Estimates, from a fitted model

Columns: ML-estimated electronic dielectric constant; ML-estimated Debye θ [K]; ML-estimated compression modulus [gigapascals]; ML-estimated volume per atom [Å³]
LuTiO3 perovskite 4.41 438 170 11.34
K0.92Na0.08TaO3 4.57 509 190 12.81
CeBaTe3 8.5 165 36 36.8
SrInSe3 6.2 197 38 28.1
YGeO3 3.62 454 140 13.94
KCoH3 4.52 353 33 12.17
Ho2CuO4 5.7 377 150 12.24
Ca2NCl (space group R-3m) 4.06 439 66 19.11